# Approximate values from a learned model for possibly hypothetical materials (not calculations)

Compound; Symmetry; Theory; Plasma energy ħω_p [eV]
La2Be2GeAs; P63mc; ML-r2SCAN meta-GGA; 3.26
Ag5MgY4; #123; ML-r2SCAN meta-GGA; 4.69
InIrNi2B; #123; ML-r2SCAN meta-GGA; 3.78
Zn2Co2ErC; #123; ML-r2SCAN meta-GGA; 3.01
Pt6AgZn3Ba; #216; ML-r2SCAN meta-GGA; 3.93
CaTiNi2; P4/mmm; ML-r2SCAN meta-GGA; 4.11
Ti12IrIn3; P4/mmm; ML-r2SCAN meta-GGA; 1.89
FCuCo; #194; ML-r2SCAN meta-GGA; 4.21
Zn4Mn8Sc5Mg5; #74; ML-r2SCAN meta-GGA; 1.93
SnV9Y2; #123; ML-r2SCAN meta-GGA; 1.87
Cu7Mg6; #166; ML-r2SCAN meta-GGA; 5.98
Th6Ge2Si; #71; ML-r2SCAN meta-GGA; 2.29
Sr3Mn4Sn7; C2/m; ML-r2SCAN meta-GGA; 2.16
BiFe2Y6; #71; ML-r2SCAN meta-GGA; 1.45
Ca2Cr5Fe2Co6B12; Fmmm; ML-r2SCAN meta-GGA; 1.89
InSc4Si; #124; ML-r2SCAN meta-GGA; 2.27
Rh5Si2S3; Pbca; ML-r2SCAN meta-GGA; 1.99
Ga16InZn7Nb7Mg10; #119; ML-r2SCAN meta-GGA; 2.68
ZnLaBaGe2Sb; #99; ML-r2SCAN meta-GGA; 3.38
LaVOFe; #216; ML-r2SCAN meta-GGA; 2.98
Ga2Mg8Sb; #12; ML-r2SCAN meta-GGA; 5.23
Ru4Pd6Ga2Zn3Th5; #62; ML-r2SCAN meta-GGA; 2.22
Mn3Pt3Cd; Cmcm; ML-r2SCAN meta-GGA; 3.12
AuPt2Ca; #194; ML-r2SCAN meta-GGA; 3.92